Compound & Space group & Theory & Formation energy [eV/atom] \\
\hline
Mg1 S12 Ti6 & C2/m, no. 12 & ML-r²SCAN & -1.55 \\
Ag16 Al7 Ga8 Sb1 Te32 & I-4, no. 82 & ML-GGA-PBEsol & -0.22 \\